Estimated by a model fitted to DFT

Task: estimate the ML-estimated HSE result for the Mg_{Hf}–P_{Hf} complex in monoclinic HfO2.
Answer: binding energy (positive if they attract) (Mg_Hf(0) + P_Hf(+1) → Mg_Hf–P_Hf(+1)) 0.98 eV

Task: estimate the ML-estimated HSE result for Be on Al's site next to C on O's site in α-Al2O3 (R-3c) (remark: shallow levels aren't counted).
Answer: transition level above valence band (+3/+2) 2.6 eV

Task: estimate the ML-predicted r²SCAN result for V_{Si}-mediated Zr_{Si} diffusion in 3C-SiC (doubly negative).
Answer: migration barrier 4.1 eV

Task: estimate the ML-HSE result for the As_{O}–K_{i} complex in monoclinic ZrO2 (P2_1/c).
Answer: binding energy (positive if they attract) (As_O(+1) + K_i(+1) → As_O–K_i(+2)) 0.19 eV